## In0.375Al0.5Ga0.125As/In0.25Ga0.75As0.875Sb0.125 on InP(001)
ML-HSE06 with spin–orbit coupling results
remark: this method failed a lab check
VBO (first layer − the second layer): -0.42 eV

## Sr<sub>2</sub>GdMoS<sub>6</sub> (space group C2/m)
ML-r2SCAN+U results
E<sub>form</sub>: -1.72 eV/atom

## beta-dimolybdenum nitride, (001)-oriented surface
ML-r2SCAN results
r2SCAN-calculated oxygen adsorption energy ΔE_O: -0.76 eV

## Mn<sub>2</sub>VS<sub>3</sub> (space group Immm), F<sub>S</sub>
ML-HSE06 results
remark: further charges may be stable
(+/0) level relative to the valence band maximum: 1.90 eV

## amorphous Si89Sc11 oxide
ML-r2SCAN+rVV10 results
remark: a learned potential made the glass
energy of formation from the elements: -3.03 eV/atom

## half-Heusler ZrCoBi, Eu<sub>Bi</sub>
ML-HSE06 results
remark: further charges may be stable
(0/-) level relative to the valence band maximum: 0.47 eV

## amorphous Ge40Sn28Se9S23
ML-r2SCAN with HSE06's shift results
remark: a learned potential made the glass; this method failed a lab check
estimated Tauc-plot optical bandgap: 0.39 eV

## Zr2MnGa2 (space group P4/mbm), (201) surface
ML-r2SCAN results
WF: 4.18 eV

## C<sub>24</sub>H<sub>28</sub>N<sub>2</sub> (space group P-1)
ML-r2SCAN+rVV10 results
estimated bandgap energy: 2.69 eV

## Mn<sub>3</sub>Ga<sub>2</sub>NiO<sub>6</sub> (space group P6<sub>3</sub>/mcm)
ML-r2SCAN+U results
estimated bandgap energy: 1.29 eV

## Li<sub>2</sub>In<sub>3</sub>GaSe<sub>2</sub>O<sub>13</sub> (space group Cm), 300 K
ML-r2SCAN results
monoisotopic lattice thermal conductivity: 4.9 W/(m K)

## Rh<sub>2</sub>Sn (space group Fm-3m), (210)-oriented surface
ML-r2SCAN results
WF: 4.62 eV

## Gd9Ge4Pd15RuPt3 (space group R3m), (11-20) surface
ML-RPBE results
RPBE-calculated adsorption energy E<sub>ads</sub> for CO: -1.65 eV

## TaC on Ge(111)
ML-r2SCAN with HSE06 band edges results
remark: this method failed a lab check
φ<sub>Bn</sub>: 0.58 eV

## GaSb–In<sub>0.0625</sub>Ga<sub>0.9375</sub>Sb heterointerface on a (001) AlSb substrate
ML-HSE06 with spin–orbit coupling results
remark: this method failed a lab check
VBO (first layer − the second layer): 0.01 eV

## GaGeSe (space group P-3m1), (11-20) surface
ML-r2SCAN results
surface energy γ: 0.82 J m-2

## LuZnSn<sub>2</sub> (space group P4/nmm)
ML-PBEsol with spin–orbit coupling results
electron-phonon resistivity at 300 K: 25.6 μΩ·cm

## Ca<sub>5</sub>Mo<sub>2</sub>N<sub>7</sub> (space group P-1)
ML-r2SCAN results
high-frequency relative permittivity: 5.48

## amorphous Ga–Si–As–Te (9 at.% Ga, 7 at.% Si, 6 at.% As and 78 at.% Te)
ML-r2SCAN+D3 results
remark: a learned potential made the glass
estimated band gap excluding tail states: 0.97 eV

## IrGe on InAlP<sub>2</sub>(110)
ML-r2SCAN results
interfacial energy σ: 0.76 J m-2

## P63/mmc GaSe(0001) on P-3m1 BaMg2As2(0001)
ML-r2SCAN+rVV10 with HSE06 band edges results
VBO (film − the substrate): -1.30 eV

## Ba<sub>5</sub>Se<sub>4</sub>S (space group Immm), La<sub>Ba</sub>, Δμ at the growth limit of lowest defect ΔH<sub>f</sub>
ML-r2SCAN+rVV10 with HSE06 band edges results
remark: further charges may be stable
formation energy ΔE<sub>f</sub> with the Fermi level at the center of the bandgap: -0.92 eV

## MgZn<sub>2</sub>Mn<sub>3</sub>O<sub>8</sub> (space group P1), (010)-oriented surface
ML-r2SCAN results
ionization potential: 5.06 eV

## Sc4C2SI (space group R-3m), (10-11) surface
ML-r2SCAN+D4 results
WF: 3.47 eV

## Ca<sub>2</sub>Ti<sub>3</sub>O<sub>8</sub> (space group C2/m), Nb<sub>Ti</sub>
ML-r2SCAN with HSE06 band edges results
remark: further charges may be stable
(0/-) level relative to the valence band maximum: 4.21 eV

## Pt<sub>2</sub>Ga<sub>3</sub> on ZnO(000-1)
ML-r2SCAN with HSE06 band edges results
remark: this method failed a lab check
φ<sub>Bn</sub>: 0.11 eV

## ScZr<sub>2</sub>Zn (space group Imm2)
ML-r2SCAN results
plasma frequency: 3.10 eV

## In<sub>0.25</sub>Al<sub>0.75</sub>As–GaP<sub>0.6875</sub>Sb<sub>0.3125</sub> heterointerface on a (001) GaSb substrate
ML-HSE06 with spin–orbit coupling results
remark: this method failed a lab check
VBO (first layer − the second layer): -0.57 eV

## fcc tin, dilute solid solution of barium
ML-r2SCAN results
ΔH<sub>sol</sub> (elemental solute reference): -1.00 eV

## Na<sub>3</sub>Al(PO<sub>4</sub>)<sub>2</sub> (space group C2/m)
ML-r2SCAN results
electron band mass: 0.50 m_e

## SrLa<sub>6</sub>Zr<sub>3</sub>Ga<sub>2</sub>Pd<sub>4</sub> (space group R3m)
ML-r2SCAN results
plasma frequency: 1.86 eV

## Ag(111)/NaF(110)
ML-r2SCAN+rVV10 with HSE06 band edges results
φ<sub>Bn</sub>: 3.86 eV